formula	symmetry	system	method	remark	result
Na2HgGeSe4	Pnma	-	ML-HSE06	-	predicted energy gap 2.1 eV
Fe₅GaGe₂	Cmcm	-	ML-r²SCAN	-	shear modulus of elasticity 59 GPa
PbCO₃	Pnma	Ga interstitial (Gaᵢ), growth conditions most conducive to defect formation	ML-r2SCAN with HSE06 band edges	further charges may be stable	ΔHf (EF = E_VBM + Eg/2) 2.1 eV
a-La–Si–O (29.9 at.% La, 8.4 at.% Si and 61.7 at.% O)	-	-	ML-r²SCAN	a learned potential made the glass	static relative permittivity 21
a-Hf–Al–O–N (21.1 at.% Hf, 18.7 at.% Al, 40.4 at.% O and 19.9 at.% N)	-	-	ML-r2SCAN+rVV10	a learned potential made the glass	formation energy per atom (E_form) -2.8 eV per atom
2L-InCl₃	-	-	ML-r2SCAN+rVV10	this method failed a lab check	work of adhesion 0.17 J/m2
CdMg₄Te₅	I4̄m2	(1110) facet, from the bulk band edges	ML-HSE06	-	ionization potential 6.1 eV
BeAl₂O₄ (100) covered by Pb (111)	-	-	ML-r2SCAN+rVV10	this method failed a lab check	interfacial work of separation 0.9 J/m2
Cs₂Ti₅Si₁₀Sn₆Te₁₀	Imm2	-	ML-r²SCAN	-	ΔHf -0.5 eV per atom
Ac3Cd4I12Br5	P21	-	ML-r2SCAN+rVV10	-	predicted energy gap 3.0 eV
a-InSbS (atomic ratio In:Sb:S = 10:41:49)	-	-	ML-r²SCAN	a learned potential made the glass	static relative permittivity 27
Ca-terminated CaZrO₃ (010) covered by Cd (0001)	-	-	ML-r2SCAN+rVV10 with HSE06 band edges	-	electron Schottky barrier 2.1 eV